# Neural-network predictions (not calculations)

| crystal | symmetry | method | result |
|---|---|---|---|
| F4̄3m AlSb (110) covered by Fm3̄m HfO₂ (111) | - | ML-r2SCAN+rVV10 | interface dipole -0.92 eV |
| Y-Ag-Mg compound Y₂AgMg | P2₁/m | ML-r2SCAN | Young's modulus 51 GPa |